Rough figures, taken from calculations and perturbed at random

- YOF (R-3m), H migration by the interstitial mechanism, rhombohedral, charge +1: approximate r2SCAN migration energy (within the (0 0 1) plane) 0.14 eV
- Si3N4 (P63/m), migration of interstitial helium, β-phase, charge 0: approximate HSE06 long-range migration barrier (along [0 0 1]) 0 eV
- θ-Al2O3, P in interstitial configuration in charge state -1: approximate r2SCAN (remark: The lowest form's or the saddle's largest moves, in the smaller cell and then in HSE06, add up to over 0.8 Å, so HSE06's value is less sure) migration energy (along [0 1 0]) 0.69 eV
- AlN (P63mc), +1 state of interstitial Ru, wurtzite, unpaired electrons: 1: approximate HSE06 (remark: r2SCAN's barrier changed by +0.38 eV from the smaller supercell to the larger, so it may not be converged in the cell's size; The lowest form's or the saddle's largest moves, in the smaller cell and then in HSE06, add up to over 0.8 Å, so HSE06's value is less sure) migration barrier (within the (0 0 1) plane) 1.11 eV
- LiTaO3 (R3c), Cl on O moving with a neighbouring V_O, q = +3, rhombohedral: approximate r2SCAN (remark: The guest and the vacancy have formal charges of one sign, so they may repel, and be kept together only by the definition) activation energy for migration (within the (0 0 1) plane) 1.03 eV